{"compound": "amorphous SiO2–HfO2 dielectric stack incorporating a layer of W–Sr–O with cation fractions of 75% W and 25% Sr", "method": "ML-DFT-r2SCAN", "remark": "a learned potential made the glass; this method failed a lab check; the HfO2 is largely crystalline", "ΔV_th [V]": -0.499}
{"compound": "amorphous SiO2–HfO2 dielectric stack incorporating a layer of C–Na–O with cation fractions of 75% C and 25% Na", "method": "ML-DFT-r2SCAN", "remark": "a learned potential made the glass; this method failed a lab check; the HfO2 is largely crystalline", "ΔV_th [V]": -1.117}